Estimated by a model fitted to DFT

[ML-r2SCAN+rVV10] Hf₃Al₃C₅(0001)/Pt(100) interface: work of separation per unit area = 5.17 J m-2
[ML-r2SCAN+rVV10] Cu₃Au(111)/aluminium diboride-structured ScB₂(10−11) (remark: this method has passed no lab check, and failed one on pairs that react): interface separation energy = 2.87 J m-2
[ML-r2SCAN+rVV10] Rh(111)/V-terminated A15-structured V₃Si(111) (remark: this method has passed no lab check, and failed one on pairs that react): interface separation energy = 5.35 J m-2
[ML-r2SCAN+rVV10] La(111)/rock salt-structured LiF(110) (remark: this method failed a lab check: a work of adhesion's change between two substrates): interface separation energy = 0.69 J m-2